Estimates, from a fitted model

# ML-estimated Debye temperature [K]; ML-estimated microhardness [GPa]; ML-estimated formation enthalpy [eV per atom]; ML-estimated elastic modulus [GPa]; ML-estimated average atomic volume [Å³/atom]
Ti0.85Er0.15GeRu2 | 460, 10.3, -0.70, 302, 14.2
Co2BaSi9 | 510, 9.4, -0.32, 179, 16.0
Pt2La2S7 | 270, 3.41, -1.34, 84, 21
Bi3Tm4 | 180, 2.27, -0.87, 82, 28
orthorhombic Tb3Li14Na2O14 (Immm) | 580, 5.0, -2.48, 143, 10.3
Fe4Ga8Sc | 380, 6.4, -0.32, 162, 14.6
AgMg2GaTe4 | 190, 1.69, -0.66, 39.7, 31
Fd-3m C0.94B0.06 | 1800, 76, 0.01, 846, 6.2
BiGdSeSO | 210, 2.27, -1.79, 80, 22
Al6Ba4SO12 | 370, 5.3, -3.32, 90, 17.6
Nb3Te6As | 270, 4.77, -0.56, 127, 24
Cu5Ti3 | 380, 3.47, -0.09, 144, 13.7
Pb3PtLa5 | 160, 2.46, -0.86, 62, 31
Sn2Sr | 210, 1.68, -0.53, 52, 32
SnTaTiCo | 320, 7.7, -0.34, 184, 16.3
orthorhombic SnAlY (Cmcm) | 320, 3.11, -0.62, 110, 23